Estimates from a network trained on simulations for real and hypothetical materials:

| Formula | Symmetry | Theory | Heat of formation [eV/atom] |
|---|---|---|---|
| La4InSi3 | Pmm2 | ML-r2SCAN | -0.8 |
| VGaAsO | P4/nmm | ML-r2SCAN | -1.0 |